Estimated by a model fitted to DFT

formula  symmetry  case  method  remark  result
α-Al2O3  R-3c  Lu on Al's site next to interstitial Ni  ML-HSE06  shallow levels aren't counted  thermodynamic charge transition level (0/-1) from the valence band 7.46 eV
4H-silicon carbide  -  missing C atom complexed with vanadium incorporated on the C sublattice  ML-predicted HSE06 hybrid DFT  shallow levels aren't counted  transition level ε(3+/2+) measured from the VBM 0.64 eV